A tellurium-on-selenium antisite ($\mathrm{Te_{Se}}$) in Ag$_{2}$CdSnSeTe$_{3}$ (Cm) (growth conditions giving the lowest defect formation energy) was studied in ML-r2SCAN+rVV10 with HSE06 band edges (remark: further charges may be stable), where its defect formation energy E^f for a mid-gap Fermi level equals -0.01 eV. Within ML-DFT-r2SCAN, a neutral nitrogen monovacancy ($\mathrm{V_{N}}$) in Mg$_{6}$Ti$_{8}$N$_{7}$ (P$\bar{3}$1m) (μ_N at the N-rich limit) is found to have a defect formation enthalpy ΔH$_{f}$ of 4.12 eV. Within ML-DFT-r2SCAN, V3In3Rh2 (Pm-3n) is found to have a shear modulus of 54 GPa. a-Si$_{32.2}$Y$_{4.8}$O$_{46}$N$_{17}$ was studied in an ML model of a learned potential, where its ρ equals 2.87 g/cc.